Learned estimates of DFT results for materials that may not exist (not simulated directly):

formula, functional, spacing [Å]
Tl(0001) on top of BN(0001) (layered boron nitride type), ML-r²SCAN+rVV10, 3.5
Cr(110) on top of BaO-ended cubic perovskite-type BaZrO3(001), ML-r²SCAN+rVV10, 2.5